| Crystal | System | Theory | Remark | Defect formation energy E^f for a mid-gap Fermi level [eV] |
|---|---|---|---|---|
| tetragonal beta-Bi2O3 | F_O, at the chemical potential limit most favorable to the defect | ML-r²SCAN with HSE06 band edges | further charges may be stable | -0.94 |